Values estimated by a neural network for real and hypothetical materials (not simulated directly):

Sc4S3Se3 (R3m); ML-r2SCAN+rVV10 and r2SCAN; Eb (hole polaron) 41 meV
Au6Pd7Sc4 (Im-3m); ML-r2SCAN; −ε′/ε″ (633 nm) 0.09